ML estimates for known or invented materials (not simulated directly).

| Crystal | Space group | System | Functional | Defect formation energy [eV] |
|---|---|---|---|---|
| rhombohedral Mg2SSe | No. 160 | neutral missing Mg atom, magnesium-rich environment | ML-r²SCAN+rVV10 | 5.97 |